Estimates, from a fitted model

The ML-estimated Debye θ of LaMg₃F₉ takes the value 510 kelvins.